YSb4Te2 [R-3m] | ML-DFT (r2SCAN) (remark: without LO-TO splitting) | highest Γ-point phonon frequency 185 cm⁻¹